Machine-learning estimates, not calculations

| Crystal | Functional | Remark | Work of separation [J/m²] |
|---|---|---|---|
| TmNiSb(100)/SrTiO3(100) | ML-estimated r2SCAN+rVV10 | - | 1.68 |
| P-62m TaN(10-10) on P63/mmc Al5C3N(0001) | ML-estimated r2SCAN+rVV10 | this method failed a lab check: work of separation | 2.77 |
| RhSi(100)/BaNb4O6(001) | ML-estimated r2SCAN+rVV10 | - | 1.37 |
| I4/mmm Pt2Si(100) on R-3m CuAlO2(01-12) | ML-estimated r2SCAN+rVV10 | this method failed a lab check: work of separation | 1.07 |